Estimates, from a fitted model

ML-estimated volume per atom [Å³]
CSeBrO3: 17.46
Cu5Ca4Te3O18: 12.18
Hf3B4O12: 9.74
LiGe2: 18.57
RuInNd3 (Pm-3m): 27.8
KLi2Bi2Ti3O14: 12.85
BaAs: 35.7
Al3Rb12SbO13: 20.0
Mo3Mg2Ag2O12: 14.14
CeOSbS2 (P4/nmm): 21.3
SrC5.82Ge0.18O5N2H4: 11.01
CaTeC3H10N2: 11.06
Yb8H7BrO2Ru: 15.38
CdP2C4H5ClO3: 12.91
Na3SrSeO3: 17.22
Sm2NaCl5: 25.7
GaB2Pt2: 11.62
K4Ga2Sn2PdS10: 26.0
P2Pt2S6: 21.7
NiMnK2Te4: 31.0
CoLi6SrSe5O18: 12.82
Rh3Sn5Lu2 (Cmc21): 20.2
MnLiH4O2F4: 9.36
LiRb5CSO4N: 21.8